Approximate values from a learned model for real and hypothetical materials (not simulated directly).

Task: estimate the ML-r2SCAN result for a neutral vacant vanadium site in VMnCoRu (#216) (V-rich conditions).
Answer: E_f 2.79 eV

Task: estimate the ML-r2SCAN+U result for a neutral Co vacancy in Ba2CoSi2O7 (P-421m) (Co-rich).
Answer: E_f 4.76 eV

Task: estimate the ML-r2SCAN result for a neutral vacant gold site in Y3Al3AuGa2 (#189) (Au-rich conditions).
Answer: E_f 2.56 eV

Q: What does ML-r2SCAN+rVV10 give for a neutral vacant tellurium site in Mg15Te4As6O2 (#63) (Te-rich conditions)?
A: The E_f is 3.82 eV.

Task: estimate the ML-r2SCAN result for a neutral vacant tellurium site in FeCr2Te4 (#12) (Te-rich conditions).
Answer: E_f 2.15 eV

Task: estimate the ML-r2SCAN+rVV10 result for a neutral vacant arsenic site in AlBAs2 (#122) (As-rich conditions).
Answer: E_f 4.19 eV

Task: estimate the ML-r2SCAN result for a neutral Zr vacancy in Zr2Ga6CSe2 (Cm) (Zr-rich).
Answer: E_f 3.40 eV

Task: estimate the ML-r2SCAN+rVV10 result for a neutral vacant oxygen site in Ba4P2O (#139) (O-rich conditions).
Answer: E_f 6.15 eV

Task: estimate the ML-r2SCAN result for a neutral N vacancy in Zr3N2 (C2/m) (N-rich).
Answer: E_f 3.96 eV

Q: What does ML-r2SCAN give for a neutral vacant silicon site in Li9Co4Si32Ir3 (#221) (Si-rich conditions)?
A: The E_f is 0.21 eV.

Q: What does ML-r2SCAN give for a neutral vacant fluorine site in AgAl7F24 (#2) (F-rich conditions)?
A: The E_f is 2.59 eV.

Task: estimate the ML-r2SCAN result for a neutral Sc vacancy in ScRhAs (I41md) (Sc-rich).
Answer: E_f 3.86 eV

Q: What does ML-r2SCAN give for a neutral O vacancy in MgIn2O4 (Fd-3m) (O-rich)?
A: The E_f is 4.75 eV.

Task: estimate the ML-r2SCAN+rVV10 result for a neutral vacant iridium site in Bi4IrBr3 (#36) (Ir-rich conditions).
Answer: E_f 1.87 eV

Task: estimate the ML-r2SCAN+rVV10 result for a neutral Be vacancy in MnBe2P2 (P-3m1) (Be-rich).
Answer: E_f 0.74 eV

Q: What does ML-r2SCAN give for a neutral O vacancy in MgZrTeO6 (P312) (O-rich)?
A: The E_f is 2.83 eV.

Task: estimate the ML-r2SCAN+rVV10 result for a neutral vacant sodium site in Na3AgZr2Se6 (#12) (Na-rich conditions).
Answer: E_f 2.57 eV

Task: estimate the ML-r2SCAN result for a neutral Au vacancy in ScAuGe (F-43m) (Au-rich).
Answer: E_f 1.78 eV

Task: estimate the ML-r2SCAN result for a neutral vacant gold site in KAu4Sn6 (#70) (Au-rich conditions).
Answer: E_f 0.82 eV

Task: estimate the ML-r2SCAN result for a neutral vacant cobalt site in La3Co2In3 (#12) (Co-rich conditions).
Answer: E_f 0.19 eV

Task: estimate the ML-r2SCAN result for a neutral O vacancy in CuO2 (P42/mnm) (O-rich).
Answer: E_f 0.34 eV

Task: estimate the ML-r2SCAN result for a neutral vacant zinc site in NiRhCuZn (#216) (Zn-rich conditions).
Answer: E_f 2.32 eV

Q: What does ML-r2SCAN give for a neutral vacant selenium site in Sn10As3P3Se4 (#166) (Se-rich conditions)?
A: The E_f is 1.72 eV.

Task: estimate the ML-r2SCAN result for a neutral vacant oxygen site in KScW2O8 (#15) (O-rich conditions).
Answer: E_f 5.28 eV

Task: estimate the ML-r2SCAN+rVV10 result for a neutral vacant selenium site in Rb2BeSiSe4 (#7) (Se-rich conditions).
Answer: E_f 2.64 eV

Task: estimate the ML-r2SCAN+rVV10 result for a neutral N vacancy in N7H8O2S (P21/c) (N-rich).
Answer: E_f 0.57 eV

Task: estimate the ML-r2SCAN result for a neutral vacant platinum site in RhPdPtSb (#129) (Pt-rich conditions).
Answer: E_f 0.43 eV

Task: estimate the ML-r2SCAN result for a neutral vacant strontium site in SrLu6Ti9Pd12 (#20) (Sr-rich conditions).
Answer: E_f 2.10 eV

Task: estimate the ML-r2SCAN result for a neutral vacant indium site in Hf3InC (#221) (In-rich conditions).
Answer: E_f 3.38 eV

Q: What does ML-r2SCAN give for a neutral O vacancy in ZrTa2O7 (P-1) (O-rich)?
A: The E_f is 6.04 eV.

Q: What does ML-r2SCAN give for a neutral vacant gallium site in ScMgGa2 (#123) (Ga-rich conditions)?
A: The E_f is 1.62 eV.

Q: What does ML-r2SCAN give for a neutral Se vacancy in SrCa2Mg2As2Se2 (R-3m) (Se-rich)?
A: The E_f is 5.28 eV.